Properties predicted by machine learning for possibly hypothetical materials.

PdCoCaSb₂ in R-3m, no. 166 by ML-r2SCAN -> 12 component of the elastic stiffness tensor in Voigt notation 54 GPa